Estimated by a model fitted to DFT

cubic TmAu(110) grown on cubic ScPd3(110) by ML-predicted r²SCAN+rVV10 => work per unit area to separate the interface into two free surfaces 3.4 J/m2